The (110) face of NbO6ScTe [P-1, no. 2] was studied in ML-DFT (r2SCAN), where its E_vac − E_VBM equals 7.07 eV.